Estimated by a model fitted to DFT

Within ML-predicted HSE06, the 1NN complex of H at an interstitial site with As at a site normally held by C in 4H-SiC is found to have a stabilization energy of the pair in As_C(+1) + H_i(-1) → As_C–H_i(0) of 0.77 eV.

The B_Si substitutional defect paired with Pd on the Si sublattice at nearest-neighbour distance in diamond cubic Si was studied in ML-predicted HSE06, where its binding energy (positive if they attract) (Fermi level at the valence band's top) equals 0.71 eV.

Interstitial Be next to a Co_i interstitial in w-AlN was studied in ML-estimated HSE06, where its fixed-charge binding energy for Be_i(0) + Co_i(-1) → Be_i–Co_i(-1) equals 0.79 eV.

Within surrogate HSE06, a complex of an I_O substitution and a Cu atom at an interstitial site in baddeleyite-type HfO2 is found to have an energy gain upon I_O(+3) + Cu_i(+3) → I_O–Cu_i(+6) of -1.21 eV.

Within estimated HSE06, a complex of Sr at an Al site and Zn replacing an Al atom in α-Al2O3 is found to have a binding energy associated with Sr_Al(+1) + Zn_Al(+1) → Sr_Al–Zn_Al(+2) of 0.6 eV.

Within ML-predicted HSE06, the Ge_Ga-Li_i complex in wurtzite GaN is found to have a binding energy (positive if they attract) (between neutral defects) of -0.47 eV.

Within ML-predicted HSE06, a vacancy of N next to interstitial H in orthorhombic Si2N2O is found to have a binding energy (positive if they attract) (v_N(-1) + H_i(-1) → v_N–H_i(-2)) of 0.38 eV.

Within ML-HSE06, the first-neighbour pair formed by interstitial Cu and Zr at a site normally held by Zn in wurtzite ZnO is found to have an equilibrium binding energy at the conduction band's bottom of -0.48 eV.

The Sn_C-N_i pair in diamond was studied in ML-predicted HSE06, where its charge-conserving binding energy for Sn_C(0) + N_i(+1) → Sn_C–N_i(+1) equals 1.13 eV.

Within surrogate HSE06, the B-on-Si substitution immediately neighbouring As occupying one Si site in α-quartz SiO2 is found to have a binding energy (positive if they attract) (between neutral defects) of 3.99 eV.

B on the Ga site beside an Al_Ga substitution in zinc-blende GaAs was studied in estimated HSE06, where its binding energy of the pair in charge state 0 equals -0.02 eV.